Machine-learning estimates, not calculations

Formula, Symmetry, Case, Functional, Remark, Result
ZnO (zinc oxide), -, Na substitutional on Zn neighboring an interstitial C atom, ML-estimated HSE06 hybrid DFT, shallow levels aren't counted, trap level E_t − E_v (+1/0) 1.67 eV
3C-silicon carbide, F-43m, As substitutional on Si neighboring a Cl substitutional on C, estimated HSE06 hybrid DFT, -, binding energy E_b for neutral defects (> 0 is attractive) 0.91 eV
cubic Cu2O (copper(I) oxide), Pn-3m, Al substitutional on Cu neighboring a vacancy on the Cu sublattice, ML-HSE06 hybrid DFT, -, binding energy E_b for E_F at the VBM (> 0 is attractive) 1.28 eV
GaAs (gallium arsenide), -, Si substitutional on Ga neighboring an interstitial Cl atom, estimated HSE06 hybrid DFT, shallow levels aren't counted, trap level E_t − E_v (+2/0) 0.37 eV
alpha-aluminum oxide, -, Hf substitutional on Al neighboring a Ni substitutional on Al, ML-estimated HSE06 hybrid DFT, -, binding energy E_b for Hf_Al⁺¹ + Ni_Al⁰ -> (Hf_Al–Ni_Al)⁺¹ (> 0 is attractive) 0.16 eV
cubic Y2O3 (yttria), Ia-3, "B hopping between interstitial positions, bixbyite, triply positive", ML-estimated r2SCAN meta-GGA, -, migration barrier 2.05 eV
alpha-quartz silica, P3_221, Fe substitutional on Si neighboring an interstitial Li atom, surrogate HSE06 hybrid DFT, -, binding energy E_b for Fe_Si⁻¹ + Li_i⁺¹ -> (Fe_Si–Li_i)⁰ (> 0 is attractive) 1.31 eV
monoclinic zirconium dioxide, P2_1/c, N substitutional on O neighboring interstitial O, ML-estimated HSE06 hybrid DFT, -, binding energy E_b for N_O⁻¹ + O_i⁻² -> (N_O–O_i)⁻³ (> 0 is attractive) -0.28 eV
HfO2, Pca21, interstitial Be next to interstitial Li, ML-HSE06 hybrid DFT, -, binding energy E_b for Be_i⁰ + Li_i⁺¹ -> (Be_i–Li_i)⁺¹ (> 0 is attractive) 0.25 eV
hexagonal BN (boron nitride), P6_3/mmc, "Cr hopping between interstitial positions, hexagonal, singly positive", ML-r2SCAN meta-GGA, -, migration barrier 0.38 eV
beta-gallium(III) oxide, C2/m, B substitutional on Ga neighboring a Zr substitutional on Ga, ML-predicted HSE06 hybrid DFT, shallow levels aren't counted, trap level E_t − E_v (+2/+1) 0.29 eV
rutile germania, -, In substitutional on Ge neighboring an interstitial Li atom, surrogate HSE06 hybrid DFT, -, binding energy E_b for In_Ge⁰ + Li_i⁺¹ -> (In_Ge–Li_i)⁺¹ (> 0 is attractive) 0.21 eV
cubic C (carbon), Fd-3m, "Y hopping between interstitial positions, diamond-cubic, triply positive", ML-estimated r2SCAN meta-GGA, -, migration barrier 2.78 eV
monoclinic ordered Hf0.5Zr0.5O2, Pc, "Be substitutional on Zr neighboring an interstitial N atom, ordered alloy", estimated HSE06 hybrid DFT, shallow levels aren't counted, trap level E_t − E_v (0/-1) 2.88 eV
AlN (aluminum nitride), -, In substitutional on Al neighboring a P substitutional on N, surrogate HSE06 hybrid DFT, -, binding energy E_b for neutral defects (> 0 is attractive) -0.05 eV
ceria (cerium dioxide), -, Mg substitutional on Ce neighboring an interstitial Be atom, ML-estimated HSE06 hybrid DFT, -, binding energy E_b for neutral defects (> 0 is attractive) 5.59 eV
cubic In2O3 (indium(III) oxide), Ia-3, "C hopping between interstitial positions, bixbyite, doubly negative", ML-r2SCAN meta-GGA, -, migration barrier 2.04 eV
tetragonal TiO2 (titanium dioxide), P4_2/mnm, "P hopping between interstitial positions, rutile, triply positive", ML-estimated r2SCAN meta-GGA, -, migration barrier 1.36 eV
cubic CaF2 (calcium fluoride), Fm-3m, "Pd hopping between interstitial positions, fluorite-type, net charge 0", surrogate r2SCAN meta-GGA, -, migration barrier 0.8 eV
GaP (gallium phosphide), -, Lu substitutional on Ga neighboring a vacancy on the Ga sublattice, ML-HSE06 hybrid DFT, shallow levels aren't counted, trap level E_t − E_v (-2/-3) 1.15 eV
Si (silicon), -, substitutional P dopant neighboring an interstitial K atom, estimated HSE06 hybrid DFT, shallow levels aren't counted, trap level E_t − E_v (+2/0) 0.88 eV
zinc-blende CdTe, F-43m, Y on Cd's site next to interstitial Cl, ML-predicted HSE06 hybrid DFT, -, binding energy E_b for Y_Cd⁺¹ + Cl_i⁻¹ -> (Y_Cd–Cl_i)⁰ (> 0 is attractive) 0.54 eV
hexagonal lanthana, -, Y substitutional on La neighboring an interstitial N atom, estimated HSE06 hybrid DFT, -, binding energy E_b for Y_La⁰ + N_i⁻¹ -> (Y_La–N_i)⁻¹ (> 0 is attractive) 0.22 eV
GaN (gallium nitride), -, Li substitutional on Ga neighboring a Ti substitutional on Ga, estimated HSE06 hybrid DFT, -, binding energy E_b for Li_Ga⁰ + Ti_Ga⁺¹ -> (Li_Ga–Ti_Ga)⁺¹ (> 0 is attractive) 0.36 eV